Machine-learning estimates for materials that may not exist (not first-principles results).

Calculations on CdIn6SbAsSe10 [P3] with ML-r²SCAN and r²SCAN+rVV10 yield a static k value of 14.4.

Calculations on amorphous Sb–Te–Se (29 at.% Sb, 51 at.% Te and 20 at.% Se) with an ML model of a learned potential yield a density of 5.79 g/cm³.

With ML-r²SCAN with HSE06 band edges, we obtain for a Sm-for-Zn substitution in monoclinic Zn2As2O7 [C2/c] (growth conditions giving the lowest defect formation energy) (remark: further charges may be stable) a formation energy ΔEf with the Fermi level at the center of the bandgap of 0.92 eV.

Calculations on the (001) tetragonal InCo6Cr surface [P4/mmm] with ML-DFT (r2SCAN) yield a r²SCAN adsorption energy of Cl of -1.54 eV.

Calculations on orthorhombic Mg2Al6Si3HgP12 [Pca21] with ML-r²SCAN and r²SCAN+rVV10 yield an ε∞ of 8.0.

With ML-r²SCAN+rVV10, we obtain for amorphous ZnSiTaOx (Zn:Si:Ta = 77:12:11) (remark: a learned potential made the glass) a Young's modulus E of 90 GPa.

With ML-RPBE, we obtain for the (100) orthorhombic Ga6Rh surface [Ccce] a DFT-RPBE adsorption energy E_ads of S of -0.68 eV.

With ML-DFT (r2SCAN), we obtain for monoclinic Ga4Y2Ca6O15 [P2/c] a high-frequency dielectric constant ε∞ (r2SCAN) of 3.45.